- potassium molybdenum fluoride (K2MoF6) (space group C2/m): ML-r2SCAN+U+rVV10 shifted to the HSE06 gap refractive index at long wavelengths 1.532
- thallium cobalt selenide (Tl3CoSe3) (space group P2_1/m): ML-r2SCAN+rVV10 shifted to the HSE06 gap refractive index at long wavelengths 3.56
- Ga(TeO4)F (space group P-1): ML-r2SCAN shifted to the HSE06 gap refractive index at long wavelengths 1.83
- vanadium oxytrifluoride (VOF3) (space group Pnma): ML-r2SCAN+U+rVV10 shifted to the HSE06 gap refractive index at long wavelengths 1.76